Within ML-r²SCAN, a dilute Ru solute in alpha-elemental chromium is found to have a heat of solution with respect to the pure elemental solute of 0.41 eV.
A dilute Sr solute in columbium (Nb) was studied in ML-r²SCAN, where its heat of solution with respect to the pure elemental solute equals 3.37 eV.